A fitted model's guesses for known or invented materials

compound  space group  method  hyperbolic window width [eV]
Y3ScS4  P63/mmc  ML-r2SCAN+rVV10  0.000
Pr2Mg3Si5  No. 72  ML-DFT-r2SCAN  0.000